Machine-learning estimates, not calculations

Q: What does estimated r2SCAN give for Ag_Ni bound to a nearest-neighbour Ni vacancy in fluorite-type NiSi2?
A: The migration enthalpy is 3.71 eV.

Q: What does surrogate HSE06 give for one As atom in place of a host Ge atom and the V_Si defect side by side in zinc-blende SiGe (an ordered alloy)?
A: The stabilization energy of the pair in As_Ge(+1) + v_Si(-3) → As_Ge–v_Si(-2) is 1.64 eV.

Q: What does ML-estimated HSE06 give for carbon on the boron site paired with a Ca_B substitution in h-BN (P63/mmc) (remark: shallow levels aren't counted)?
A: The transition level above valence band (-1/-2) is 5.51 eV.

Q: What does ML-estimated HSE06 give for a C_O substitution paired with a Be interstitial in polar orthorhombic HfO2?
A: The binding energy at E_F = the conduction band's bottom is -0.02 eV.

Q: What does ML-HSE06 give for substitutional Ga on the Zr site and one N atom in an interstitial position on neighbouring sites in monoclinic ZrO2?
A: The complex binding energy with E_F at mid-gap is 0.97 eV.

Q: What does ML-estimated HSE06 give for the Cl_i defect directly beside the Ga vacancy in zinc-blende GaSb (remark: shallow levels aren't counted)?
A: The ε(-1/-2) − E_V is 0.44 eV.

Q: What does estimated HSE06 give for an extra Cu atom between lattice sites and substitutional B on the Si site side by side in α-quartz SiO2?
A: The pair binding energy for a Fermi level at the valence band's top is 0.88 eV.

Task: estimate the surrogate HSE06 result for As on O's site next to C on Al's site in rhombohedral LaAlO3 (R-3c) (remark: shallow levels aren't counted).
Answer: location of ε(+6/+4) above the valence band edge 1.09 eV

Task: estimate the ML-HSE06 result for the Ge_Si substitutional defect paired with the K_i defect at nearest-neighbour distance in β-Si3N4.
Answer: binding energy (positive if they attract) (Ge_Si(0) + K_i(+1) → Ge_Si–K_i(+1)) 0.11 eV

Q: What does estimated HSE06 give for the Be_Ga-Sn_Ga complex in zinc-blende GaP?
A: The neutral complex dissociation energy is 2.63 eV.

Q: What does ML-r2SCAN give for Co(i) in the +2 charge state in bixbyite Y2O3?
A: The activation energy for migration is 1.11 eV.

Q: What does ML-HSE06 give for the Fe_Zn-P_Se complex in zinc-blende ZnSe (F-43m) (remark: shallow levels aren't counted)?
A: The +1/0 ionization level above the VBM is 0.19 eV.

Task: estimate the ML-HSE06 hybrid DFT result for F at a substitutional site complexed with a vanadium interstitial defect in c-Si (remark: shallow levels aren't counted).
Answer: (-/0) CTL above the VBM 1.12 eV

Q: What does surrogate HSE06 give for the As_N substitutional defect adjacent to a vacancy left by a missing N atom in orthorhombic Si2N2O?
A: The binding energy of the +3 complex is 0.05 eV.

Task: estimate the ML-HSE06 result for P on O's site next to interstitial F in θ-Al2O3.
Answer: binding energy with the Fermi level at the conduction band's bottom -0.11 eV

Task: estimate the ML-estimated HSE06 result for one Mg atom in place of a host C atom and the Fe interstitial on neighbouring sites in 4H-SiC.
Answer: binding energy of the complex formed via Mg_C(-2) + Fe_i(+1) → Mg_C–Fe_i(-1) 1.81 eV

Q: What does estimated HSE06 give for W on the Hf sublattice adjacent to the Hf-on-O substitution in zircon-type HfSiO4 (remark: shallow levels aren't counted)?
A: The +5/+4 transition level relative to the CBM (downward) is 5.11 eV.

Task: estimate the ML-estimated HSE06 result for Re substituting for Si next to an extra, interstitial Fe atom in zircon, ZrSiO4.
Answer: binding energy (positive if they attract) (Re_Si(-2) + Fe_i(0) → Re_Si–Fe_i(-2)) 1.19 eV

Task: estimate the ML-estimated HSE06 result for the nearest-neighbour pair of Ga substituting for Ge and a single Ta atom replacing Ge in diamond-cubic Ge.
Answer: binding energy in the neutral charge state 1.18 eV

Q: What does surrogate HSE06 give for the Ga_O-Zn_Ce pair in ceria (CeO2) (Fm-3m)?
A: The fixed-charge binding energy (q = +1) is 2.86 eV.

Task: estimate the ML-estimated HSE06 result for Li on Ga's site next to a vacancy of Ga in hexagonal GaN.
Answer: complex binding energy, Li_Ga(-1) + v_Ga(+1) → Li_Ga–v_Ga(0) 1.72 eV

Q: What does ML-HSE06 give for Sc substituting for Hf and W occupying one Hf site on neighbouring sites in Hf0.5Zr0.5O2 in hafnia's polar orthorhombic form, with Hf and Zr in alternate (001) planes (remark: shallow levels aren't counted)?
A: The transition level above valence band (-1/-2) is 4.85 eV.

Q: What does estimated HSE06 give for Mn at a Mg site next to P on the O site in rock-salt MgO?
A: The fixed-charge binding energy for Mn_Mg(+2) + P_O(+2) → Mn_Mg–P_O(+4) is 0.09 eV.

Task: estimate the ML-predicted HSE06 result for the Sn_Zn-V_Zn pair in zinc-blende ZnTe (remark: shallow levels aren't counted).
Answer: position of the 0/-2 level above the VBM 1.54 eV

Task: estimate the ML-estimated r2SCAN result for B migration by the interstitial mechanism in GeO2 (P42/mnm) (rutile, charge +1).
Answer: kinetic barrier to long-range diffusion 1.29 eV

Q: What does ML-predicted HSE06 give for the 1NN complex of a single Fe atom replacing Al with O substituting for N in wurtzite AlN (remark: shallow levels aren't counted)?
A: The +1/0 ionization level above the VBM is 2.34 eV.

Task: estimate the surrogate r2SCAN result for O on interstitial sites carrying total charge +2 in C (Fd-3m) (diamond-cubic).
Answer: diffusion barrier 3.97 eV

Task: estimate the estimated HSE06 result for S on O moving with a neighbouring V_O, q = +2 in Y3Al5O12 (Ia-3d) (garnet).
Answer: migration barrier 1.79 eV

Task: estimate the ML-predicted HSE06 result for the +3 state of interstitially diffusing W in Ga2O3 (β-phase).
Answer: energy barrier for diffusion (excluding formation) 1.43 eV

Task: estimate the ML-predicted HSE06 result for Mo hopping via vacancies in ZnS (F-43m) (zinc-blende, on Zn's site, paired with a vacancy of Zn, charge 0).
Answer: migration energy 1.85 eV

Q: What does ML-HSE06 give for a complex of the Cd_In substitutional defect and an extra F atom between lattice sites at nearest-neighbour separation in cubic InP (F-43m) (remark: shallow levels aren't counted)?
A: The CBM-referenced depth of ε(0/-2) is 0.62 eV.

Q: What does ML-predicted r2SCAN give for interstitially diffusing Sb [+3] in CdTe (zinc-blende)?
A: The hopping barrier for long-range diffusion is 0.98 eV.